{"formula": "PaY2IrO8", "sg": "Cmmm, no. 65", "xc": "ML-r2SCAN and PBEsol+U", "εs": 26}
{"formula": "Rb3Ir2Cl9", "sg": "P-3m1, no. 164", "xc": "ML-HSE06 hybrid DFT", "high-frequency dielectric constant": 3.2}